A (112) slab of C26H20O4 (space group P-1) was studied in ML-r²SCAN, where its ionization potential equals 5.53 eV.

Within ML-r²SCAN, the (11-1) surface of Sc2WO6 (space group P21/c) is found to have an ionization potential of 7.32 eV.

Within ML-r2SCAN+rVV10, a (010) slab of Ac3Ho4AlTe8S4 (space group P21/c) (remark: 4f levels left out) is found to have an ionization potential of 5.38 eV.

The (111) surface of Na2Ni3Se4 (space group Fmmm) was studied in ML-r²SCAN, where its ionization potential equals 4.50 eV.

A (101) slab of CrSbS3O (space group I4/mmm) was studied in ML-r²SCAN, where its ionization potential equals 5.63 eV.

A (103) slab of KNaGdTaO5 (space group P4/nmm) was studied in ML-r²SCAN, where its ionization potential equals 4.62 eV.

Within ML-r2SCAN+rVV10, a (116) slab of Ga2S3 (space group I41md) is found to have an ionization potential of 6.25 eV.

Within ML-r²SCAN, a (100) slab of ordered Sn0.5Ge0.5O2 (space group I-4m2) is found to have an ionization potential of 7.82 eV.

Within ML-r2SCAN+rVV10, a (101) slab of As2PbS2O2 (space group Immm) is found to have an ionization potential of 5.40 eV.

A (110) slab of Zn3MnS4 (space group P-43m) was studied in ML-r2SCAN+rVV10, where its ionization potential equals 6.08 eV.

Within ML-r²SCAN, a (100) slab of Zn2V2O7 (space group P-1) is found to have an ionization potential of 7.58 eV.

Within ML-r²SCAN, a (210) slab of BeZrN2 (space group Pna21) is found to have an ionization potential of 4.48 eV.

Within ML-r²SCAN, a (11-20) slab of Ca9Ni3TeSe2O18 (space group R-3c) is found to have an ionization potential of 3.67 eV.

Within ML-r2SCAN+rVV10, a (110) slab of NaErTe2 (space group I-42d) (remark: 4f levels left out) is found to have an ionization potential of 5.39 eV.

Within ML-r2SCAN+rVV10, a (100) slab of LiPO2(OH)2 (space group C2/c) is found to have an ionization potential of 7.20 eV.

Within ML-r²SCAN, the (10-10) surface of Li6TaNbO6 (space group P63/mmc) is found to have an ionization potential of 2.25 eV.

A (010) slab of Zn3GaN3 (space group Cc) was studied in ML-r²SCAN, where its ionization potential equals 4.86 eV.

Within ML-r²SCAN, the (110) surface of W3Te2Se4 (space group Cmcm) is found to have an ionization potential of 4.93 eV.

A (2-1-13) slab of Y3CrO6 (space group R-3) was studied in ML-r²SCAN, where its ionization potential equals 3.98 eV.

A (120) slab of ZnIn4Sb4S (space group I-4) was studied in ML-r2SCAN+rVV10, where its ionization potential equals 4.85 eV.

A (010) slab of Ca2OBr2 (space group Ibam) was studied in ML-r²SCAN, where its ionization potential equals 6.00 eV.

Within ML-r²SCAN, a (001) slab of Cs2MgAuAs (space group P4/nmm) is found to have an ionization potential of 1.69 eV.

The (010) surface of La2SiO6 (space group P21/c) was studied in ML-r²SCAN, where its ionization potential equals 5.94 eV.

A (001) slab of SnTa2ON4 (space group Cmcm) was studied in ML-r²SCAN, where its ionization potential equals 5.54 eV.

Within ML-r²SCAN, a (010) slab of ordered InAs0.25P0.75 (space group Pmn21) is found to have an ionization potential of 5.25 eV.

Within ML-r²SCAN, the (0001) surface of Ba6Y2W3O18 (space group R-3m) is found to have an ionization potential of 4.89 eV.

Within ML-r²SCAN, a (010) slab of Li5PO5 (space group C2/m) is found to have an ionization potential of 5.12 eV.

A (100) slab of Li3In7As8 (space group P-1) was studied in ML-r2SCAN+rVV10, where its ionization potential equals 4.68 eV.

A (11-20) slab of Ca2Cr2B2Te2O15 (space group R-3c) was studied in ML-r²SCAN, where its ionization potential equals 6.44 eV.

Within ML-PBEsol, the (010) surface of Bi7CrSi8O28 (space group P1) is found to have an ionization potential of 5.36 eV.

A (10-1) slab of Ca3MgNp2N6 (space group C2/m) was studied in ML-r²SCAN, where its ionization potential equals 2.72 eV.

The (201) surface of Cs2TlNd3Te6 (space group C2/m) was studied in ML-r²SCAN (remark: 4f levels left out), where its ionization potential equals 4.26 eV.